VNi2Ga/CdS(10-10) Schottky junction by ML-r2SCAN with HSE06 band edges (remark: this method failed a lab check) → Φ_Bn 0.1 eV
TaAl3 on BP(001) by ML-r2SCAN with HSE06 band edges (remark: this method failed a lab check) → Φ_Bn 1.0 eV
C49-TiSi2/O-terminated diamond(001) Schottky junction by ML-r2SCAN with HSE06 band edges (remark: this method failed a lab check) → Φ_Bn 3.1 eV
Ta3B4 on Si(001) by ML-r2SCAN with HSE06 band edges (remark: this method failed a lab check) → Φ_Bn 0.5 eV
VRh on F-terminated diamond(110) by ML-r2SCAN with HSE06 band edges (remark: this method failed a lab check) → Φ_Bn 0.9 eV
TaB/ZnS(001) Schottky junction by ML-r2SCAN with HSE06 band edges (remark: this method failed a lab check) → Φ_Bn 1.1 eV
CuAl/GaN(000-1) Schottky junction by ML-r2SCAN with HSE06 band edges (remark: this method failed a lab check) → Φ_Bn 0.8 eV
PdSn/c-BN(001) Schottky junction by ML-r2SCAN with HSE06 band edges (remark: this method failed a lab check) → Φ_Bn 3.3 eV